| Compound | Method | Remark | φBn [eV] |
|---|---|---|---|
| TaSn2/3C-SiC (001) Schottky junction | ML-r2SCAN with HSE06 band edges | this method failed a lab check | 0.4 |
| ScSb/Ge (111) Schottky junction | ML-r2SCAN with HSE06 band edges | this method failed a lab check | 0.3 |
| ScCu on InGaP2(110) | ML-r2SCAN with HSE06 band edges | this method failed a lab check | 0.7 |
| CuGa2/InGaP2 (001) Schottky junction | ML-r2SCAN with HSE06 band edges | this method failed a lab check | 0.9 |
| ScZn12 on GaN(10-10) | ML-r2SCAN with HSE06 band edges | this method failed a lab check | 1.0 |
| TiNi2Ga on Si(001), with segregated Ti | ML-r2SCAN with HSE06 band edges | this method failed a lab check | 0.4 |
| RhTe2/ZnO (000-1) Schottky junction | ML-r2SCAN with HSE06 band edges | this method failed a lab check | 1.7 |
| Ti3SiC2/diamond (111) Schottky junction | ML-r2SCAN with HSE06 band edges | this method failed a lab check | 4.4 |
| Nb3In/ZnO (0001) Schottky junction | ML-r2SCAN with HSE06 band edges | this method failed a lab check | -0.6 |
| LaPd5/GaSb (001) Schottky junction | ML-r2SCAN with HSE06 band edges | this method failed a lab check | 0.3 |
| VIr on H-terminated diamond(001) | ML-r2SCAN with HSE06 band edges | this method failed a lab check | 4.6 |
| ZrAs/BeTe (001) Schottky junction | ML-r2SCAN with HSE06 band edges | this method failed a lab check | 1.7 |
| TiAl on 4H-SiC(000-1) | ML-r2SCAN with HSE06 band edges | this method failed a lab check | 0.9 |
| TiGa3/AlGaAs2 (001) Schottky junction | ML-r2SCAN with HSE06 band edges | this method failed a lab check | 0.8 |
| YZn on AlGaN2(000-1) | ML-r2SCAN with HSE06 band edges | this method failed a lab check | 1.8 |
| MgAg/Cd2SeTe (001) Schottky junction | ML-r2SCAN with HSE06 band edges | this method failed a lab check | -0.2 |